## vanadium nitride (001) covered by nickel(111)
ML-r2SCAN+rVV10 results
remark: this method failed a lab check
work of separation: 2.6 J/m²

## FeTi4 (space group Immm), (001) surface
ML-r2SCAN results
surface energy: 2.1 J/m2

## Sc4RhCu2In (space group R-3m)
ML-r2SCAN results
predicted band gap: 0.0 eV

## LaAlAg2Te2S2 (space group P2_1/c), at 300 K
ML-r2SCAN results
isotopically pure lattice thermal conductivity: 0.5 W/(m K)

## fcc rhodium(110) grown on tetragonal tin dioxide (100), coincidence cell 2
ML-r2SCAN+rVV10 results
remark: this method failed a lab check
work of separation: 2.0 J/m²

## Na2LiBiO4 (space group P2/c)
ML-r2SCAN results
electronic permittivity by r2SCAN: 3.8

## junction between lanthanum aluminate and KxAg1−xSbO3 (x = 0.5), (001) orientation, at the in-plane lattice constant of NaTa0.5Sb0.5O3
an ML model of a dielectric-dependent hybrid + spin-orbit coupling results
remark: this method failed a lab check
electron barrier from the first layer into the second: -3.8 eV

## NaCuAsS4 (space group P21/c)
ML-r2SCAN results
hole mass: 3 m_e

## tetragonal K2HgO2(001)/monoclinic zirconia(110) interface
ML-r2SCAN+rVV10 with HSE06 band edges results
valence offset (film less substrate): 0.0 eV

## Ni2Al3Ge (space group Pnma)
ML-r2SCAN, quasi-harmonic to first order results
mean linear thermal expansion at 300 K by r2SCAN: 11 10⁻⁶/K

## RbK(BF4)2 (space group R-3m)
ML-HSE06 results
electronic permittivity: 1.9

## Li5NbO5 (space group C2/m), O interstitial (O_i), in the growth that favours it most
ML-r2SCAN with HSE06 band edges results
remark: further charges may be stable
formation energy with Fermi level in mid gap: 1.4 eV

## SrZn5Ge2 (space group P-3m1)
ML-r2SCAN results
predicted band gap: 0.0 eV

## Hg3Bi4Sb2 (space group P-1)
ML-r2SCAN+rVV10 results
shear modulus: 11 GPa

## AgCdGaSe3 (space group C222_1)
ML-r2SCAN+rVV10 results
bulk modulus: 58 GPa

## HfOs/silicon(100) interface, with Sc segregation
ML-r2SCAN with HSE06 band edges results
remark: this method failed a lab check
electron barrier: 0.3 eV